# Values estimated by a neural network for known or invented materials (not first-principles results)

Nb5Co4P4 (I4/m), niobium–cobalt anti-site defect pair, charge: 0 by ML-r²SCAN => energy to exchange two nearby atoms 2.08 eV